Surrogate-model predictions (not calculations).

With ML-r2SCAN+rVV10, we obtain for rhombohedral PtSr2Se (space group R-3m) an effective mass of electrons of 0.37 m₀.